Approximate values: calculated results with some random noise added.

Property: binding energy (positive if they attract) (Fermi level at the valence band's top); system: a Ga atom occupying a Sn lattice site paired with a Ga atom occupying a Sn lattice site in tetragonal rutile stannic oxide (remark: the host may rearrange around Ga_Sn–Ga_Sn(+1)); approximate HSE06 value: about 0.37 eV.
Entry for Al on Si's site next to Al on Si's site in beta-Si3N4 (P63/m): approximate HSE06 binding energy (positive if they attract) (Fermi level at the valence band's top) = 0.42 eV.
Approximate r2SCAN (Ansatz, on VASP's structure, k points: 4) puts the shift of the electron barrier for B_Si at the a-Ti₀.₅₀(Si,Ge)0.50/Si₀.₅Ge₀.₅ contact (sample 13, plane 2, site 1, neighbours: 1 Ge, 3 Si) at about 0.13 eV.
The electron barrier obtained with approximate r2SCAN with HSE06 band edges for ZrZn on ZnO(10-10) (remark: this method failed its lab check) is -0.20 eV.
Modelling platinum in hexagonal close-packed cobalt at 800 K with approximate r2SCAN, one finds that the segregation energy at the deepest site is about -0.4 eV.
Method: approximate r2SCAN; property: conduction band offset (Ge less Si); structure: the junction formed by a layer of Ge on (111)-oriented Si; value: 0.30 eV.
For In on Ga's site next to S on O's site in beta-Ga2O3 (C2/m), the metastable transition level above valence band (+3/+2) expected from approximate r2SCAN is 0.0 eV.
The value we adopt for the approximate HSE06 segregation energy (from the interior of GaSb) of interstitial H at the InAs/GaSb(001) interface (sheet concentration of 1.33×10¹⁴ atoms/cm²) is -0.1 eV.
The approximate r2SCAN+rVV10 prediction for the work of separation of P4̄m2 InGaAs₂(100) [zincblende (110)] on Fd3̄m calcium pyroniobate (110) is 0.1 J/m².
Evaluating the binding energy (positive if they attract) (between neutral defects) for a Zn atom occupying a Ga lattice site paired with a Zn atom occupying a Ga lattice site in zinc-blende gallium(III) phosphide with approximate HSE06 gives about -0.17 eV.
The metastable transition level below conduction band (-2/-3) that approximate HSE06 assigns to F on O's site next to Ge on Al's site in α-Al2O3 (R-3c) (remark: some electrons of F_O–Ge_Al(-3) may be the host's own) is 0.28 eV.
In the approximate HSE06 description of Ca on La's site next to Ca on La's site in rhombohedral LaAlO3 (R-3c), the transition level above valence band (-1/-2) is 0.46 eV.
Approximate HSE06 binding energy (positive if they attract) (Ag_Zn(+1) + Li_Zn(-1) → Ag_Zn–Li_Zn(0)) for an Ag atom occupying a Zn lattice site paired with a Li atom occupying a Zn lattice site in wurtzite zinc(II) oxide (P6₃mc) (remark: Li_Zn probably holds its hole too weakly here): 0.91 eV.
Based on approximate r2SCAN, the lowest energy found relative to the nearest pair (charge -1, 3.73 Å apart) for Li on Ga's site next to S on N's site in wurtzite GaN (P63mc) is estimated at 0.82 eV.
Going by approximate r2SCAN, the migration barrier (in all three dimensions) for the Sc–vacancy pair moving on the Ti sublattice in rutile titania (5- charge state) (remark: The guest and the vacancy have formal charges of one sign, so they may repel, and be kept together only by the definition) should be about 1.21 eV.
Checked the approximate r2SCAN with HSE06 band edges electron barrier for Cr3Si on InAlAs2(110) (remark: this method failed a lab check: a barrier's change between two contacts on one III–V crystal; this method failed a lab check: a barrier's change between two nitrides or other such compounds on Si or Ge) and got about 0.4 eV.
